Q: What does ML-r2SCAN with HSE06 band edges give for an O monovacancy (v_O) in V₄Mn₅O₁₂ (C2/c, No. 15) (remark: further charges may be stable)?
A: The donor level (+/0) above Ev is 1.18 eV.

Q: What does ML-r2SCAN give for Sn₄TaPu (P6/mmm, No. 191)?
A: The intraband plasma energy at the r2SCAN level is 3.19 eV.

Task: estimate the ML-r2SCAN result for Co3Ir on amorphous HfO2 (remark: a learned potential made the glass; this method failed a lab check).
Answer: Φm,eff 4.41 eV

Task: estimate the ML-r2SCAN result for Ru₄LaSb₁₂ (Im-3, No. 204).
Answer: estimated energy gap 0.00 eV

Task: estimate the ML-HSE06 result for a Cu₂CaO₄(101) slab (I4₁/a, No. 88) (from the bulk band edges).
Answer: ionisation energy 6.16 eV

Task: estimate the ML-r2SCAN result for SnVTi (I4/mmm, No. 139).
Answer: room-temperature resistivity 45.7 μΩ cm

Q: What does ML-r2SCAN give for an YSiHBrF₃(100) slab (Cmcm, No. 63)?
A: The γ_surf is 0.10 J m⁻².

Q: What does ML-r2SCAN+rVV10 give for amorphous Ge51As17Te32 (remark: a learned potential made the glass)?
A: The per-atom formation energy is 0.10 eV atom⁻¹.